# Values estimated by a neural network for known or invented materials (not first-principles results)

With ML-r²SCAN+rVV10, we obtain for amorphous Al82P18 oxide (remark: a learned potential made the glass) a Young's modulus of 128 GPa.